Learned estimates of DFT results for known or invented materials (not simulated directly):

[ML-PBEsol] RhIr24O47 (P1, #1), neutral oxygen monovacancy (V_O): vacancy-induced change in total magnetic moment = 0.005 μ_B
[ML-r2SCAN] Ti6Ge5N (C2/m), neutral N vacancy: vacancy-induced change in total magnetic moment = 0.001 μ_B
[ML-r2SCAN] Cs2Ba3HgAs2S2 (P-3m1, #164), neutral sulfur monovacancy (V_S): vacancy-induced change in total magnetic moment = 0.004 μ_B
[ML-r2SCAN] Rb2UPuO6 (Fm-3m, #225), neutral oxygen monovacancy (V_O): vacancy-induced change in total magnetic moment = 1.952 μ_B